ML estimates for real and hypothetical materials:

At the ML-RPBE level, the (001) surface of ZnIn39Sb39Te (space group Pm, no. 6) shows an adsorption energy of OH by RPBE of 0.23 eV.
According to ML-r2SCAN, (Ta,Gd)Ox-inserted amorphous SiO2/HfO2 (inserted cations: 50% Ta, 50% Gd) (remark: a learned potential made the glass; this method failed a lab check; the HfO2 is largely crystalline) has a threshold shift of -0.210 V.
According to ML-r2SCAN with HSE06 band edges, a Ni5Ga3/GaN(0001) Schottky junction (remark: this method failed a lab check) has an electron barrier of 1.14 eV.
At the ML-r2SCAN level, the (100) surface of ZrMnCoAuN (space group P4/mmm, no. 123) shows a work function of 3.82 eV.
According to ML-HSE06, Be2Bi (space group I4/mmm) has a predicted band gap of 0.00 eV.
At the ML-r2SCAN+rVV10 level, the (-112) surface of NaAt·2H2O (space group P-1, no. 2) shows a surface energy of 0.21 J/m2.
At the ML-r2SCAN+rVV10 level, Ca2N/1L BiOI shows a unrelaxed work of separation of 1.36 J/m².
According to ML-r2SCAN+rVV10, glassy Ge38In18Se44 (remark: a learned potential made the glass) has a formation energy of -0.23 eV/atom.
At the ML-r2SCAN and r2SCAN+rVV10 level, ZnAl2Te3S (space group R-3c, no. 167) shows a static dielectric constant of 9.0.
According to ML-r2SCAN, Sr2ZnTiS5 (space group Cmc21) has an electronic permittivity of 7.15.
According to ML-r2SCAN, BaHo3Fe2Ge6Pt11 (space group C2/m, no. 12) (remark: 4f levels left out) has a predicted band gap of 0.00 eV.
At the ML-HSE06 + SOC level, Si0.6875Ge0.3125/Si0.6875Ge0.1875Sn0.125 on Si(001) (remark: this method failed a lab check) shows a hole barrier from the first layer into the second of -0.33 eV.
According to ML-r2SCAN, SnPd6S8F6 (space group C2/m, no. 12) has a formation energy of -1.00 eV/atom.
At the ML-r2SCAN level, Sc3B5Sb (space group P-6, no. 174) shows a predicted band gap of 0.00 eV.
At the ML-r2SCAN+U level, NiHfCl6 (space group P-31c) shows a shear modulus of 8.5 GPa.
At the ML-HSE06 level, ReSn35S36 (space group P3m1) shows a predicted band gap of 0.86 eV.
According to ML-r2SCAN, the (10-14) surface of WPd2Au (space group R-3m, no. 166) has a work function of 4.89 eV.
According to ML-r2SCAN+D3, amorphous Sb12S76Se12 (remark: a learned potential made the glass) has a formation energy of 0.02 eV/atom.
According to ML-r2SCAN, a neutral Cu vacancy in Y2Ge2Cu15 (space group R-3m) (Cu-rich) has a formation energy of 0.78 eV.
At the ML-r2SCAN+rVV10 level, the (010) surface of ordered In0.75Ga0.25P (space group Cm, no. 8) shows a surface energy of 0.81 J/m2.
According to ML-r2SCAN, a neutral Ba vacancy in BaPd2Si (space group Pnma, no. 62) (Ba-rich) has a formation energy of 2.84 eV.
At the ML-r2SCAN level, Bi/Ge site exchange in Bi2Ge4O11 (space group C2/m, no. 12) (charge: 0) shows an energy to exchange two nearby atoms of 2.63 eV.
At the ML-HSE06 level, glassy Ge51Te49 (remark: a learned potential made the glass) shows a predicted gap without tail states of 1.26 eV.
At the ML-r2SCAN level, Sc3SiB5 (space group Amm2, no. 38) shows a resistivity at 300 K of 14.6 μΩ cm.